Estimates, from a fitted model

Columns: ML-estimated bandgap [electron volts]; ML-estimated static dielectric constant; ML-estimated bulk modulus [GPa]; ML-estimated atomic volume [Å³ per atom]
GaRbH8N4 4.01 6.1 23.5 10.7
ReSrH9 (P63/mmc, hexagonal) 3.72 9 26.4 9.7
CsK0.8SbO1.2 1.51 9 18.9 31
Cu2ZnSn0.11Ge0.89Se4 1.30 12 66 22
SrHf0.42Ti0.58O3 3.39 73 158 12.7
Si2Ag4CuO7 2.22 8 90 13.1
AsSc3Se3 0.84 19 61 23
Hg0.8Cd0.2S2 1.98 17 45.0 23
Ca0.99Sr0.01MnO3 1.51 40 177 10.4
Ge0.51Te0.2Pb0.49Se0.8 0.70 38 37.1 27
CrCa0.1Pb0.9O4 2.31 23 53 14.7
Sb0.7P0.3SI 1.92 32 17.3 30
Ag3Sb0.7Si0.3S4 1.60 11 42.2 23
Zr2Al2SeN4 2.56 20 149 13.1
EuScP2O8 3.72 10 132 11.6
CrPb0.7Sr0.3O4 2.26 19 56 14.7
HfSe2.92S0.08 1.10 12 43.6 23
Tb2.75Gd0.25In5S12 1.68 21 74 22
Nb2NaO5 (Pmmn, orthorhombic) 1.95 23 104 12.7
Na2BeSbSe4 1.94 16 26.2 25
Mg3Sr6Ba5Si2N12 2.22 20 71 18.4
LiPSe2 1.55 15 26.6 21
Cs2Ti0.72Sn0.28Br6 1.77 7.9 11.3 35
BaLi1.8Ag0.2GeSe4 2.27 11 35.6 25
CaP0.09Ta0.91H2O5 4.67 16 75 11.0
AgGa3Cs2Se6 2.05 9 23.8 31
Pb2ZnCu2(SO)2 1.46 51 72 16.4
Ta2Na3AsSe11 1.56 12 22.1 26
Na0.97Li0.03Cl 8.36 5.9 25.2 22
Fe4Be3Ge3TeO12 (P-43n, cubic) 2.53 8 120 13.3
InCa3Sb3 0.72 20 39.2 30
AgCdPS4 2.71 10 38.7 22